Machine-learning estimates, not calculations

Cu3Au(111) on Si-ended La2SiO5(010) (X1 oxyorthosilicate structure) was studied in ML-r2SCAN+rVV10 (remark: this method failed a lab check: a work of adhesion's change between two substrates), where its work of separation equals 0.84 J m⁻².
Bi2Te2Se(0001)/MgCN2(11-20) was studied in ML-r2SCAN+rVV10, where its work of separation equals 0.27 J m⁻².
BaI2(001)/TbAsO4(110) was studied in ML-r2SCAN+rVV10, where its work of separation equals 0.49 J m⁻².
Within ML-r2SCAN+rVV10, Au(100)/hexagonal CdS(0001)B (remark: this method failed a lab check: work of separation) is found to have a work of separation of 1.01 J m⁻².
Fddd TiGe2(111) on Pm-3m MgPd(100) was studied in ML-r2SCAN+rVV10, where its work of separation equals 2.85 J m⁻².
Within ML-r2SCAN+rVV10, P63/mmc NiSb(10-10) on Cmcm SrSn(001) is found to have a work of separation of 1.29 J m⁻².
Within ML-r2SCAN+rVV10, ZrTe2(0001)/Ag2SO4(001) (remark: this method failed a lab check: work of separation) is found to have a work of separation of 0.4 J m⁻².
Sr(001) on TiAl-ended Ti3AlC(111) (antiperovskite structure) was studied in ML-r2SCAN+rVV10 (remark: this method has passed no lab check, and failed one on pairs that react), where its work of separation equals 1.68 J m⁻².
Within ML-r2SCAN+rVV10, Rh(110)/Sr(0001) is found to have a work of separation of 3.15 J m⁻².
Within ML-r2SCAN+rVV10, Pb(100)/WC(10-10) is found to have a work of separation of 1.6 J m⁻².
Gd3Ga5O12(110)/ZnSe2(110) was studied in ML-r2SCAN+rVV10, where its work of separation equals 1.2 J m⁻².
Im-3m Mo(100) on P63/mmc Nd(0001) was studied in ML-r2SCAN+rVV10, where its work of separation equals 3.36 J m⁻².